Approximate values: calculated results with some random noise added.

In approximate r2SCAN+rVV10 with HSE06 band edges, the hole barrier from the lower sheet into the upper associated with a BiClTe/HfNCl van der Waals heterostructure (remark: this method failed a lab check: barrier for holes) is about -1.4 eV.
The binding energy (positive if they attract) (between neutral defects) obtained with approximate HSE06 hybrid DFT for the (La_Ca–V_F) defect complex in CaF2 (Fm-3m, #225) is 1.41 eV.
Here the hole barrier for TaGe2 on AlGaAs2(001) (remark: this method failed a lab check: a barrier's change between two contacts on one III–V crystal; this method failed a lab check: a barrier's change between two nitrides or other such compounds on Si or Ge) is given by approximate r2SCAN with HSE06 band edges as about 0.34 eV.
The hole barrier from the first layer into the second for the GaP0.8125Sb0.1875/Ge heterojunction, strained to Ge (110), according to approximate HSE06 + SOC, is about -0.54 eV.
Note that the approximate r2SCAN+rVV10 with HSE06 band edges hole barrier for monolayer arsenene on CoSi2(110) (remark: the sheet didn't stay whole; this method failed a lab check: a barrier's change between two contacts, against spectra) is about 1.8 eV.
With the approximate r2SCAN+rVV10 functional, the work of separation for cubic InSb(110) with a tetragonal TiAl3(101) overlayer (remark: this method failed a lab check: work of separation) works out to about 1.68 J/m².
With the approximate r2SCAN meta-GGA functional, the segregation energy at the deepest site for Pt with Bi in solid solution (600 K) works out to -1.09 eV.
When P incorporated on Ge or Si sites at the boundary between the Ge layer and the underlying Si(001) (1.69×10¹⁴ cm⁻²) is treated with approximate HSE06 hybrid DFT, the partition energy (inside Ge less inside Si) is 0.20 eV.
We consider W migration by the vacancy mechanism in Ag (Fm-3m, fcc, on Ag's site, paired with a vacancy of Ag) (remark: The lowest form has the vacancy as far from the guest as the definition allows, so they may repel, and be kept together only by the definition), for which the approximate r2SCAN meta-GGA vacancy formation energy is about 0.58 eV.
We report the approximate HSE06 hybrid DFT binding energy (positive if they attract) (Fermi level at mid-gap) for the (Sn_Hf–Ta_Hf) defect complex in monoclinic HfO2 as about 0.33 eV.
The approximate r2SCAN meta-GGA functional places the binding energy (positive if they attract) (F_O(+1) + Ga_Sn(-1) → F_O–Ga_Sn(0)) for the (F_O–Ga_Sn) defect complex in rutile SnO2 (P4_2/mnm, #136) at 1.09 eV.
